Estimated by a model fitted to DFT

{"compound": "monoclinic HfO2", "space_group": "P21/c", "system": "Si on Hf's site next to interstitial Cr", "method": "ML-predicted HSE06", "remark": "shallow levels aren't counted", "transition level above valence band (+1/0) [eV]": 3.7}
{"compound": "wurtzite ZnO", "space_group": "P6₃mc", "system": "Cuᵢ-Cu_Zn complex", "method": "ML-predicted HSE06", "binding energy (positive if they attract) (Cu_Zn(0) + Cu_i(+1) → Cu_Zn–Cu_i(+1)) [eV]": 0.41}
{"compound": "rock-salt MgO", "system": "Hf_Mg-Ga_Mg complex", "method": "ML-estimated HSE06", "remark": "shallow levels aren't counted", "transition level above valence band (+1/0) [eV]": 5.68}
{"compound": "β-Si₃N₄", "system": "Nb_Si-Ag_Si complex", "method": "ML-predicted HSE06", "binding energy (positive if they attract) (Ag_Si(-3) + Nb_Si(-1) → Ag_Si–Nb_Si(-4)) [eV]": -0.84}
{"compound": "zinc-blende AlAs", "space_group": "F4̄3m", "system": "Si_Al-Se_As complex", "method": "estimated HSE06", "binding energy (positive if they attract) (between neutral defects) [eV]": 0.19}
{"compound": "sinoite (Si₂N₂O)", "system": "Sn_Si-P_Si complex", "method": "estimated HSE06", "binding energy (positive if they attract) (P_Si(-1) + Sn_Si(-2) → P_Si–Sn_Si(-3)) [eV]": -0.23}
{"compound": "4H-SiC", "system": "Na_C-B_C complex", "method": "surrogate HSE06", "remark": "shallow levels aren't counted", "transition level above valence band (0/-1) [eV]": 1.69}
{"compound": "monoclinic Ga₂O₃", "system": "Fᵢ-Ag_Ga complex", "method": "surrogate HSE06", "binding energy (positive if they attract) (Ag_Ga(+1) + F_i(+1) → Ag_Ga–F_i(+2)) [eV]": 0.46}